Machine-learning estimates, not calculations

ML-estimated r2SCAN+rVV10 gives RbSmS2(10-14) with a Sr(10-10) overlayer (remark: this method failed a lab check: work of separation) a work of separation W_sep of 0.9 J m-2. ML-estimated r2SCAN+rVV10 gives Pm-3m VIr3(110) on Pm-3m Ca3PN(110) (remark: this method failed a lab check: work of separation) a work of separation W_sep of 2.7 J m-2. ML-estimated r2SCAN+rVV10 gives YPt3(100) with an YAg(100) overlayer a work of separation W_sep of 4.7 J m-2. ML-estimated r2SCAN+rVV10 gives P63/mmc Ti2AlC(0001) on R-3m Bi2Te2Se(0001) (remark: this method failed a lab check: work of separation) a work of separation W_sep of 2.4 J m-2. ML-estimated r2SCAN+rVV10 gives Pm-3m YZn(111) on Im-3m Li(100) a work of separation W_sep of 1.6 J m-2. ML-estimated r2SCAN+rVV10 predicts that Ir(001) in contact with anti-CdI2-type Nb2C(0001) (remark: this method has passed no lab check, and failed one on pairs that react) has a work of separation W_sep of 7 J m-2. ML-estimated r2SCAN+rVV10 gives P63/mmc Mo2GaC(0001) on R-3c Cr2O3(01-12) (remark: this method failed a lab check: work of separation) a work of separation W_sep of 2.9 J m-2. ML-estimated r2SCAN+rVV10 predicts that I4/mcm CuAl2(211) on F-43m CdS(110) (remark: this method failed a lab check: work of separation) has a work of separation W_sep of 1 J m-2.